Surrogate-model predictions

* cubic BN, Mn_i defect and substitutional Sc on the B site on neighbouring sites: ML-estimated HSE06 binding energy (positive if they attract) (Sc_B(0) + Mn_i(+1) → Sc_B–Mn_i(+1)) 0.68 eV
* 4H-SiC in P63mc, Mo_C-Se_Si pair: estimated HSE06 (remark: shallow levels aren't counted) transition level above valence band (0/-1) 2.94 eV